Learned estimates of DFT results for real and hypothetical materials

According to ML-DFT (r2SCAN), a crystalline Cu3Ni gate on a-Al2O3, with 2 O/nm² at the interface (remark: a learned potential made the glass; this method failed a lab check) has a Φ_m,eff of 5.34 eV.

At the ML-r²SCAN+rVV10 level, amorphous Sb16Te53S31 (remark: a learned potential made the glass) shows a Young modulus of 19.2 GPa.

According to ML-DFT (r2SCAN), Sc2SeS2 [R-3m, rhombohedral] has a predicted VBM–CBM gap of 1.66 eV.

At the ML-r²SCAN with HSE06's shift level, amorphous 73.4SiO2–26.6Li2O (mol%) (remark: a learned potential made the glass; this method failed a lab check) shows a predicted optical gap E_opt from Tauc extrapolation of 6.65 eV.

At the ML-hybrid DFT (HSE06) level, Tb2InScO6 [P2_1/c, monoclinic] shows a low-frequency dielectric constant of 22.8.

At the ML-r²SCAN with HSE06's shift level, amorphous Al68Si32 oxynitride with 32% N (remark: a learned potential made the glass; this method failed a lab check) shows a predicted optical gap E_opt from Tauc extrapolation of 5.08 eV.

According to ML-r²SCAN+rVV10, ML GaSe contacted by TaC(100) has a work of adhesion W_adh for rigid separation of 0.61 J m-2.

At the ML-r²SCAN+rVV10 with HSE06 band edges level, S incorporated on the Br sublattice in AlVAuSe2Br [C2, monoclinic] (in the growth that favours it most) (remark: further charges may be stable) shows a ΔH_f (E_F = E_VBM + E_g/2) of 0.89 eV.